Ca5Se4S in Immm, at 300 K by ML-r2SCAN+rVV10 → lattice thermal conductivity κ_pure of isotopically pure material 12.0 W m-1 K-1
Sr3Hf gate on a-Al2O3, with 7 interfacial O atoms per nm² by ML-DFT-r2SCAN (remark: a learned potential made the glass) → work of separation with slabs frozen at the interface geometry 2.40 J m-2
Au(001) on LaPO4(010) by ML-r2SCAN+rVV10 with HSE06 band edges → Schottky barrier height for electrons 4.28 eV
Ga1 P1 Ta4 in #124 by ML-DFT-r2SCAN → heat of formation -0.49 eV atom⁻¹
Na1 S8 Sn4 in #216 by ML-r2SCAN+rVV10 → estimated energy gap 0.00 eV
a-Sr25Se14S61 (at.%) by ML-r2SCAN+rVV10 (remark: a learned potential made the glass) → mass density 3.56 g/cm3
Ga1 Ru4 Ti3 in #166 by ML-DFT-r2SCAN → K_0 229 GPa
a-SiO2/a-HfO2 interface with Sr–W oxide interlayer (cation ratio 75:25) by ML-DFT-r2SCAN (remark: a learned potential made the glass; this method failed a lab check; the HfO2 is largely crystalline) → ΔV_T -0.915 V
NaGaH4 in I41/a, (001) surface by ML-DFT-r2SCAN → ionization potential 6.86 eV
NaCl(110) (Fm-3m)/WC(10-10) (P-6m2) interface by ML-r2SCAN+rVV10 (remark: this method failed a lab check) → ideal work of separation (W_sep) 0.38 J m-2
Ga1 In1 P2 in #115, vacancy-mediated indium self-diffusion, ion charge: 3, path: the easiest by ML-HSE06 on a learned potential's paths → E_mig 1.69 eV
a-(TiO2)0.91(PbO)0.09 by ML-DFT-r2SCAN (remark: a learned potential made the glass) → zero-frequency dielectric constant 32.8
Co1 Mg2 Sc2 in #139, (001) face by ML-DFT-r2SCAN → work function Φ 3.23 eV
As8 Ca3 O34 Sn3 V2 in #2 by ML-DFT-r2SCAN → K_0 63 GPa
Mo1 O6 Sn1 Zn1 in #163 by ML-DFT-r2SCAN → CBM effective mass 0.83 m₀
Cu3 Ga8 La4 in #121 by ML-DFT-r2SCAN → estimated energy gap 0.00 eV